# Output of a DFT surrogate for known or invented materials (not simulated directly)

[ML-r²SCAN+rVV10] As2Ga12P9Sb in P31m: electron band mass = 0.237 m0
[ML-HSE06] K2Ba6Y2Mo5O22 in P-1: estimated VBM–CBM gap = 1.00 eV